crystal & symmetry & case & theory & ionization potential [eV] \\
\hline
C8H9N3S & P21 & (001) surface, from the bulk band edges & ML-r2SCAN meta-GGA & 5.34 \\
alpha-bismuth tantalate(110) & - & from the bulk band edges & ML-r2SCAN meta-GGA & 6.91 \\
potassium scandium molybdate (KScMo$_{2}$O$_{8}$) & No. 164 & (0001) face, from the bulk band edges & ML-HSE06 hybrid DFT & 7.71 \\
Ca$_{3}$In$_{2}$N$_{4}$(110) & No. 15 & from the bulk band edges & ML-HSE06 hybrid DFT & 3.68 \\
ordered AlSb$_{0.75}$As$_{0.25}$(211) & No. 215 & from the bulk band edges & ML-HSE06 hybrid DFT & 5.28 \\
iron(III) selenide (Fe$_{2}$Se$_{3}$) & No. 44 & (132) face, from the bulk band edges & ML-HSE06 hybrid DFT & 6.36 \\
Se$_{9}$H$_{10}$CuNO$_{3}$(001) & No. 4 & from the bulk band edges & ML-r2SCAN+rVV10 & 5.16 \\
BaGa$_{4}$O$_{7}$(100) & No. 62 & from the bulk band edges & ML-HSE06 hybrid DFT & 7.08 \\